# Output of a DFT surrogate for materials that may not exist (not calculations)

an ML model of a learned potential predicts that amorphous Y52Sb48 oxynitride with 39% N has a density of 5.15 g/cm³.